Neural-network predictions for known or invented materials (not calculations):

Task: estimate the ML-r2SCAN result for ZrPd4Zn3 (R-3m, no. 166).
Answer: electrical resistivity times electron MFP 11.7 ×10⁻¹⁶ Ω m²

Task: estimate the ML-r²SCAN+rVV10 result for Ca4NbBi5 (I4/mmm, no. 139).
Answer: DOS at the Fermi level 0.388 per eV per atom